Estimated by a model fitted to DFT

Formula, Theory, Remark, Work of separation [J/m²]
Pmmn Cu3Sn(001) on Pm-3m TbHg(110), ML-predicted r2SCAN+rVV10, -, 2
Pnma Ni3B(001) on Cmcm YGe(001), ML-predicted r2SCAN+rVV10, -, 3.5
Cmcm Nb2B3(010) on I41/amd YVO4(100), ML-predicted r2SCAN+rVV10, this method failed a lab check: work of separation, 1.7
orthorhombic HfSi(001)/cubic Gd2Ti2O7(100) junction, ML-predicted r2SCAN+rVV10, this method failed a lab check: work of separation, 1.3
P213 RhSi(100) on F-43m InSb(100), ML-predicted r2SCAN+rVV10, this method failed a lab check: work of separation, 1.4
cubic TbZn(110)/orthorhombic Ba2ZnAs2(010) junction, ML-predicted r2SCAN+rVV10, this method failed a lab check: work of separation, 1.1
Ni(001) in contact with NbB(010), ML-predicted r2SCAN+rVV10, "this method has passed no lab check, and failed one on pairs that react", 4.7
cubic VRh3(100)/tetragonal FeGa3(001) junction, ML-predicted r2SCAN+rVV10, this method failed a lab check: work of separation, 4
Pm-3n Mo3Ga(100) on Fm-3m Au(111), ML-predicted r2SCAN+rVV10, -, 3.1
Zr(0001) in contact with Sr-terminated SrMoO3(001), ML-predicted r2SCAN+rVV10, "this method has passed no lab check, and failed one on pairs that react", 1.9
hexagonal Tm(10-10)/cubic NaBr(100) junction, ML-predicted r2SCAN+rVV10, this method failed a lab check: work of separation, 0.5
NiAl(110) on CaZrO3(001) (orthorhombic perovskite structure), ML-predicted r2SCAN+rVV10, this method failed a lab check: a work of adhesion's change between two substrates, 1.3
hexagonal PtSn(10-11)/trigonal La2O3(01-11) junction, ML-predicted r2SCAN+rVV10, this method failed a lab check: work of separation, 1.1
Pm-3n Nb3Pt(100) on P63/m Nb3Te4(10-10), ML-predicted r2SCAN+rVV10, -, 2.3
hexagonal MoP(10-11)/cubic YAg(100) junction, ML-predicted r2SCAN+rVV10, -, 3.3
tetragonal Sn(100)/orthorhombic Ag2SO4(011) junction, ML-predicted r2SCAN+rVV10, this method failed a lab check: work of separation, 0.9
F-43m CdS(110) on Fm-3m RbI(110), ML-predicted r2SCAN+rVV10, -, 0.3
W(110) in contact with corundum-structured In2O3(11−20), ML-predicted r2SCAN+rVV10, this method failed a lab check: a work of adhesion's change between two substrates, 3.2
hexagonal NbSe2(0001)/tetragonal Nb5Ge3(110) junction, ML-predicted r2SCAN+rVV10, -, 2
hexagonal Pd2Si(10-10)/cubic Bi2Ru2O7(111) junction, ML-predicted r2SCAN+rVV10, -, 2.3
cubic LaPd3(110)/cubic Cu2O(110) junction, ML-predicted r2SCAN+rVV10, this method failed a lab check: work of separation, 2.9
Pm-3n W(100) on R-3m RbHoSe2(0001), ML-predicted r2SCAN+rVV10, this method failed a lab check: work of separation, 0.4
tetragonal MgSb2O6(001)/orthorhombic Ba2ZnAs2(010) junction, ML-predicted r2SCAN+rVV10, -, 2.2
hexagonal Mg(10-11)/TiSi2(010) [Cmcm] junction, ML-predicted r2SCAN+rVV10, -, 2